compound & space group & case & method & remark & (0/+) defect level above the top of the valence band [eV] \\
\hline
YB₃O₆ (yttrium metaborate) & Ibam & Si_Y defect & ML-r2SCAN with HSE06 band edges & further charges may be stable & 3.55 \\